# A fitted model's guesses for known or invented materials (not calculations)

With ML-hybrid DFT (HSE06), we obtain for the point defect N_i in tetragonal Hf2ON2 (No. 139) (remark: further charges may be stable) a (+/0) donor level above the valence band of 0.5 eV.